# ML estimates for possibly hypothetical materials (not simulated directly)

CsKSb2O4 in C2 by ML-DFT-PBEsol (remark: without LO-TO splitting) → top optical phonon 683 cm⁻¹
RbFeV2O7 in P-1 by ML-r2SCAN+U (remark: without LO-TO splitting) → top optical phonon 992 cm⁻¹
MgCa3Sc2Ta2O12 in Pn-3 by ML-DFT-r2SCAN (remark: without LO-TO splitting) → top optical phonon 834 cm⁻¹
LiPtVO6 in P-31c by ML-DFT-r2SCAN (remark: without LO-TO splitting) → top optical phonon 747 cm⁻¹
InLa3N4 in Cm by ML-DFT-r2SCAN (remark: without LO-TO splitting) → top optical phonon 557 cm⁻¹
NiGeWO6 in P-31c by ML-r2SCAN+U (remark: without LO-TO splitting) → top optical phonon 829 cm⁻¹
ScInSb2 in R3m by ML-r2SCAN+rVV10 (remark: without LO-TO splitting) → top optical phonon 232 cm⁻¹
Na2CuGe in Cm by ML-r2SCAN+rVV10 (remark: without LO-TO splitting) → top optical phonon 269 cm⁻¹
BaBi2Ti4S12 in I4/m by ML-DFT-r2SCAN (remark: without LO-TO splitting) → top optical phonon 401 cm⁻¹
Zr3Se4 in P6_3/m by ML-DFT-r2SCAN (remark: without LO-TO splitting) → top optical phonon 262 cm⁻¹
Ba(SeCN)2 in C2/c by ML-DFT-r2SCAN (remark: without LO-TO splitting) → top optical phonon 2126 cm⁻¹
ZnInVF6 in C2 by ML-r2SCAN+U (remark: without LO-TO splitting) → top optical phonon 514 cm⁻¹
Li7Mo5O16 in P1 by ML-r2SCAN+U (remark: without LO-TO splitting) → top optical phonon 845 cm⁻¹
Sm8GaBi7O24 in R-3 by ML-DFT-HSE06 (remark: without LO-TO splitting) → top optical phonon 654 cm⁻¹
MoSiS4 in C2/m by ML-r2SCAN+rVV10 (remark: without LO-TO splitting) → top optical phonon 491 cm⁻¹
MgBiO2Br in Cmcm by ML-DFT-r2SCAN (remark: without LO-TO splitting) → top optical phonon 597 cm⁻¹